Estimated by a model fitted to DFT

Calculations on Si on Ga's site next to interstitial Be in zinc-blende GaP in F-43m with surrogate HSE06 hybrid DFT yield an E_bind for (Si_Ga–Beᵢ)••• from Si_Ga• + Beᵢ•• (> 0 is attractive) of -0.87 eV.